junction between Mg0.875Zn0.125S and GaP0.625As0.375 on a (001) GaAs substrate by ML-HSE06 with spin–orbit coupling (remark: this method failed a lab check) -> valence band lineup (Zn0.125Mg0.875S measured from GaAs0.375P0.625) -2.16 eV
junction between Ga0.8125In0.1875As and In0.4375Al0.5Ga0.0625P on a (110) GaAs substrate by ML-HSE06 with spin–orbit coupling (remark: this method failed a lab check) -> valence band lineup (In0.1875Ga0.8125As measured from In0.4375Al0.5Ga0.0625P) 0.86 eV
Zn0.5625Cd0.4375S0.4375Se0.5625/In0.0625Al0.875Ga0.0625P on GaAs(001) by ML-HSE06 with spin–orbit coupling (remark: this method failed a lab check) -> valence band lineup (Zn0.5625Cd0.4375S0.4375Se0.5625 measured from In0.0625Al0.875Ga0.0625P) -0.30 eV
junction between Si0.53125Ge0.375Sn0.09375 and In0.1875Al0.25Ga0.5625As0.875Sb0.125 on a (001) GaAs substrate by ML-HSE06 with spin–orbit coupling (remark: this method failed a lab check) -> valence band lineup (Si0.53125Ge0.375Sn0.09375 measured from In0.1875Al0.25Ga0.5625As0.875Sb0.125) 0.12 eV
junction between Ge0.03125Si0.96875 and Al0.625Ga0.375As0.375Sb0.625 on a (001) InAs0.375P0.625 substrate by ML-HSE06 with spin–orbit coupling (remark: this method failed a lab check) -> valence band lineup (Si0.96875Ge0.03125 measured from Al0.625Ga0.375As0.375Sb0.625) -0.01 eV
junction between Ge0.1875Si0.8125 and GaAs on a (110) Si substrate by ML-HSE06 with spin–orbit coupling (remark: this method failed a lab check) -> valence band lineup (Si0.8125Ge0.1875 measured from GaAs) -0.32 eV
junction between CdSe and In0.375Al0.625As0.9375P0.0625 on a (001) Zn0.1875Cd0.8125Se substrate by ML-HSE06 with spin–orbit coupling (remark: this method failed a lab check) -> valence band lineup (CdSe measured from In0.375Al0.625As0.9375P0.0625) -0.60 eV
junction between Ga0.1875Al0.8125Sb and Ga0.125Al0.875Sb on a (110) CdSe0.6875Te0.3125 substrate by ML-HSE06 with spin–orbit coupling (remark: this method failed a lab check) -> valence band lineup (Al0.8125Ga0.1875Sb measured from Al0.875Ga0.125Sb) 0.02 eV
junction between Al0.5In0.5As and Al0.0625In0.9375As on a (110) In0.4375Ga0.5625As substrate by ML-HSE06 with spin–orbit coupling (remark: this method failed a lab check) -> valence band lineup (In0.5Al0.5As measured from In0.9375Al0.0625As) -0.43 eV
junction between Cd0.6875Zn0.3125Se and InAs on a (001) InP substrate by ML-HSE06 with spin–orbit coupling (remark: this method failed a lab check) -> valence band lineup (Zn0.3125Cd0.6875Se measured from InAs) -0.91 eV
junction between InAs and In0.5625Al0.4375As0.75Sb0.25 on a (001) InAs substrate by ML-HSE06 with spin–orbit coupling (remark: this method failed a lab check) -> valence band lineup (InAs measured from In0.5625Al0.4375As0.75Sb0.25) -0.06 eV
junction between Ge0.25Si0.75 and Sn0.125Si0.875 on a (001) Si0.28125Ge0.71875 substrate by ML-HSE06 with spin–orbit coupling (remark: this method failed a lab check) -> valence band lineup (Si0.75Ge0.25 measured from Si0.875Sn0.125) -0.02 eV
junction between Ga0.1875In0.8125As and Ga0.8125In0.1875Sb on a (001) GaSb substrate by ML-HSE06 with spin–orbit coupling (remark: this method failed a lab check) -> valence band lineup (In0.8125Ga0.1875As measured from In0.1875Ga0.8125Sb) -0.57 eV
junction between Ga0.875In0.125As and In0.0625Al0.3125Ga0.625P on a (110) GaP substrate by ML-HSE06 with spin–orbit coupling (remark: this method failed a lab check) -> valence band lineup (In0.125Ga0.875As measured from In0.0625Al0.3125Ga0.625P) 0.99 eV
junction between In0.125Ga0.875As0.1875Sb0.8125 and Al0.75Ga0.25As0.0625Sb0.9375 on a (001) InAs substrate by ML-HSE06 with spin–orbit coupling (remark: this method failed a lab check) -> valence band lineup (In0.125Ga0.875As0.1875Sb0.8125 measured from Al0.75Ga0.25As0.0625Sb0.9375) 0.30 eV
junction between InAs and AlSb0.375As0.625 on a (110) CdS substrate by ML-HSE06 with spin–orbit coupling (remark: this method failed a lab check) -> valence band lineup (InAs measured from AlAs0.625Sb0.375) 0.24 eV
In0.5Ga0.5As/Ge0.96875Sn0.03125 on GaAs(001) by ML-HSE06 with spin–orbit coupling (remark: this method failed a lab check) -> valence band lineup (In0.5Ga0.5As measured from Ge0.96875Sn0.03125) -0.44 eV
junction between GaP and Al0.9375In0.0625P on a (001) GaAs substrate by ML-HSE06 with spin–orbit coupling (remark: this method failed a lab check) -> valence band lineup (GaP measured from In0.0625Al0.9375P) 0.58 eV
junction between ZnSe and Al0.5625Ga0.4375As0.375Sb0.625 on a (001) GaAs substrate by ML-HSE06 with spin–orbit coupling (remark: this method failed a lab check) -> valence band lineup (ZnSe measured from Al0.5625Ga0.4375As0.375Sb0.625) -1.55 eV
junction between Mg0.9375Hg0.0625S and GaP0.25As0.75 on a (001) GaAs substrate by ML-HSE06 with spin–orbit coupling (remark: this method failed a lab check) -> valence band lineup (Hg0.0625Mg0.9375S measured from GaAs0.75P0.25) -2.13 eV
In0.5625Al0.1875Ga0.25As/In0.6875Ga0.3125As0.5P0.5 on GaAs0.125Sb0.875(001) by ML-HSE06 with spin–orbit coupling (remark: this method failed a lab check) -> valence band lineup (In0.5625Al0.1875Ga0.25As measured from In0.6875Ga0.3125As0.5P0.5) 0.03 eV
In0.1875Al0.6875Ga0.125N/Al0.625Ga0.375N on Al0.5Ga0.5N(0001) by ML-HSE06 with spin–orbit coupling (remark: this method failed a lab check) -> valence band lineup (In0.1875Al0.6875Ga0.125N measured from Al0.625Ga0.375N) 0.21 eV
junction between GaSb0.375As0.625 and Al0.75In0.25As on a (001) InP substrate by ML-HSE06 with spin–orbit coupling (remark: this method failed a lab check) -> valence band lineup (GaAs0.625Sb0.375 measured from In0.25Al0.75As) 0.70 eV
junction between Sn and GaSb0.25As0.75 on a (001) GaAs substrate by ML-HSE06 with spin–orbit coupling (remark: this method failed a lab check) -> valence band lineup (Sn measured from GaAs0.75Sb0.25) 0.33 eV
junction between MgSe and GaAs on a (001) InAs0.875P0.125 substrate by ML-HSE06 with spin–orbit coupling (remark: this method failed a lab check) -> valence band lineup (MgSe measured from GaAs) -1.92 eV
In0.125Ga0.875As/In0.25Al0.75As0.5Sb0.5 on In0.625Al0.375As(001) by ML-HSE06 with spin–orbit coupling (remark: this method failed a lab check) -> valence band lineup (In0.125Ga0.875As measured from In0.25Al0.75As0.5Sb0.5) 0.06 eV
junction between AlSb0.5As0.5 and In0.625Ga0.375As0.625Sb0.375 on a (001) GaAs substrate by ML-HSE06 with spin–orbit coupling (remark: this method failed a lab check) -> valence band lineup (AlAs0.5Sb0.5 measured from In0.625Ga0.375As0.625Sb0.375) -0.57 eV
junction between In0.125Al0.375Ga0.5N and GaN on a (10−10) ZnO substrate by ML-HSE06 with spin–orbit coupling (remark: this method failed a lab check) -> valence band lineup (In0.125Al0.375Ga0.5N measured from GaN) -0.18 eV
junction between Ga0.5In0.5As and In0.6875Al0.0625Ga0.25As0.6875Sb0.3125 on a (001) GaSb substrate by ML-HSE06 with spin–orbit coupling (remark: this method failed a lab check) -> valence band lineup (In0.5Ga0.5As measured from In0.6875Al0.0625Ga0.25As0.6875Sb0.3125) -0.08 eV
junction between In0.125Al0.6875Ga0.1875As and In0.1875Ga0.8125As0.25P0.75 on a (001) In0.25Ga0.75As substrate by ML-HSE06 with spin–orbit coupling (remark: this method failed a lab check) -> valence band lineup (In0.125Al0.6875Ga0.1875As measured from In0.1875Ga0.8125As0.25P0.75) -0.20 eV
junction between Ga0.375In0.625P and Ga0.875In0.125P on a (110) GaP substrate by ML-HSE06 with spin–orbit coupling (remark: this method failed a lab check) -> valence band lineup (In0.625Ga0.375P measured from In0.125Ga0.875P) 0.29 eV
junction between In0.375Al0.4375Ga0.1875As and In0.6875Ga0.3125As0.5P0.5 on a (110) GaAs substrate by ML-HSE06 with spin–orbit coupling (remark: this method failed a lab check) -> valence band lineup (In0.375Al0.4375Ga0.1875As measured from In0.6875Ga0.3125As0.5P0.5) -0.06 eV